Surrogate-model predictions

| Formula | Case | Functional | Remark | Result |
|---|---|---|---|---|
| AlN | As diffusing interstitially, q=+1 | ML-estimated hybrid DFT (HSE06) | - | migration barrier 1.15 eV |
| monoclinic ZrO2 | Cl–Ta complex (Cl_i–Ta_Zr) | ML-estimated hybrid DFT (HSE06) | shallow levels aren't counted | E_CBM - E(+/0) 1.91 eV |